Values estimated by a neural network for real and hypothetical materials (not calculations):

When rhombohedral B6 Ba6 O18 Sc1 Y1 [R-3, #148] is calculated with ML-r²SCAN, the effective mass of holes is 11.2 m0.
We ran an ML model of a dielectric-dependent hybrid + spin-orbit coupling on a LaScO3/CaSnO3 heterostructure, coherently strained to (001)-oriented NdGaO3 (remark: this method failed a lab check) and found that its CBM of CaSnO3 relative to LaScO3 is -1.89 eV.
When bilayer LaHSe2 is calculated with ML-r2SCAN+rVV10 (remark: this method failed a lab check), the reversible work of separation per unit interface area is 0.305 J m⁻².
When vacancy-mediated Sc self-diffusion in tetragonal O4 P1 Sc1 [I41/amd, #141] (ion charge: 3, path: the easiest) is calculated with ML-HSE06 on a learned potential's paths, the barrier height for migration is 2.58 eV.
We ran ML-r²SCAN on amorphous SiO2/HfO2 with an oxide layer of 75% Ag and 25% In (remark: a learned potential made the glass; this method failed a lab check; the HfO2 is largely crystalline) and found that its change in threshold voltage is -0.812 V.
When monoclinic Cd1 Ga1 Li1 Mg1 S4(0 1 0) surface [Pc, #7] is calculated with ML-PBEsol, the surface energy γ is 0.43 J m⁻².
We ran ML-r²SCAN on orthorhombic Eu1 H4 Zn1(2 1 1) surface [Pnma, #62] and found that its valence band maximum below the vacuum level is 3.02 eV.
When trigonal Cr1 S6 Ta2 [P-31m, #162] is calculated with ML-r2SCAN+rVV10, the predicted E_gap is 0.00 eV.
When rhombohedral Zr(10-11) surface [R-3m, #166] is calculated with ML-r2SCAN+rVV10, the work function Φ is 3.82 eV.
When monoclinic F2 H9 O4 Sb3 V1 [Cm, #8] (calculated at 300 K) is calculated with ML-r2SCAN+U+rVV10, the lattice thermal conductivity κl in the absence of isotopic disorder is 2.24 W/(m K).
We ran ML-r2SCAN+rVV10 with HSE06 band edges on the ZrSiS/single-layer Bi2Te3 contact (remark: this method failed a lab check) and found that its Schottky barrier height for electrons is -0.26 eV.
We ran ML-r2SCAN with HSE06 band edges on H-terminated diamond(111) covered by LaNi3 (remark: this method failed a lab check) and found that its Schottky barrier height for electrons is 3.34 eV.
We ran ML-r2SCAN+rVV10 with HSE06 band edges on a film of Cr(110) on Sr-terminated orthorhombic perovskite-structured SrZrO3(010) and found that its Schottky barrier height for electrons is 1.29 eV.
When CoPt(001)/PbI2(0001) [4H polytype] is calculated with ML-r2SCAN+rVV10 with HSE06 band edges (remark: this method failed a lab check), the Schottky barrier height for electrons is 0.12 eV.
When orthorhombic Hf3 Mn3 Pt1 Ti2 [Cmcm, #63] is calculated with ML-r²SCAN, the predicted E_gap is 0.00 eV.
We ran ML-r2SCAN+rVV10 on orthorhombic Cs1 F8 Ga2 In1 [Pmmn, #59] and found that its predicted E_gap is 3.60 eV.
We ran ML-r²SCAN on triclinic Be6 Ga2 S5 Sr1 Te9 Zn4 [P-1, #2] (calculated at 300 K) and found that its lattice thermal conductivity κl in the absence of isotopic disorder is 2.54 W/(m K).
We ran ML-r2SCAN+rVV10 on amorphous 66.4In2O3·23SnO2·10.6Al2O3 (remark: a learned potential made the glass) and found that its E is 114 GPa.
When the (121) surface of La2Pd3Mg [Pmc21] is calculated with ML-r²SCAN, the surface energy γ is 0.98 J m⁻².
When a-Ge34Si41Te25 is calculated with ML-r²SCAN (remark: a learned potential made the glass), the total dielectric constant (electronic + ionic) is 18.3.
We ran ML-r²SCAN on tetragonal Nb2 Pt1 Ru1 Sn2 [I-42d, #122] (calculated at 300 K) and found that its lattice thermal conductivity κl in the absence of isotopic disorder is 12.1 W/(m K).
We ran ML-r2SCAN+U on MgTa2Mn2Nb2O12 [C2] and found that its effective mass of holes is 9.1 m0.
We ran ML-HSE06 on triclinic C13H7ClSn2O2 [P-1, #2] and found that its predicted E_gap is 3.24 eV.
We ran ML-r²SCAN on amorphous 44.9La2O3·44.9TiO2·10.1SrO (remark: a learned potential made the glass) and found that its total dielectric constant (electronic + ionic) is 23.3.